Machine-learning estimates, not calculations

Calculations on the sulfur-silicon pair (S$_{\mathrm{O}}$–Si$_{\mathrm{O}}$) in monoclinic ZrO$_{2}$ in P2$_{1}$/c with ML-estimated hybrid DFT (HSE06) yield a pair binding energy (energy released on pairing) for E$_{F}$ = E$_{v}$ + E$_{g}$/2 of 1.12 eV.